Surrogate-model predictions

formula & space group & case & theory & remark & result \\
\hline
β-Si3N4 & P63/m & Ga on Si's site next to interstitial Fe & ML-predicted HSE06 & - & neutral binding energy 3.48 eV \\
m-HfO2 & - & Na in place of one Hf atom next to a H interstitial & ML-HSE06 & shallow levels aren't counted & E(0/-2) − E_VBM 1.4 eV \\
theta-Al2O3 & - & nearest-neighbour pair of the Al monovacancy and the Sc_Al substitutional defect & ML-predicted HSE06 & shallow levels aren't counted & E_C − ε(0/-1) 5.4 eV \\
InP & F-43m & Ni interstitial, q = 0, zinc-blende & ML-estimated r2SCAN & - & migration energy 0.76 eV \\